Machine-learning estimates, not calculations

Compound & System & Method & Binding energy of the +8 complex [eV] \\
\hline
m-ZrO2 & nearest-neighbor pair of W substituting for Zr and Te replacing an O atom & surrogate HSE06 & -1.7 \\